Estimated by a model fitted to DFT

Crystal	Method	Work of separation (WoS) [J/m^2]
Hf2Si(101) (I4/mcm)/Ni(111) (Fm-3m)	ML-predicted r2SCAN+rVV10	4
Lu2Si2O7(110) (C2/m)/P(010) (Cmce)	ML-predicted r2SCAN+rVV10	0.3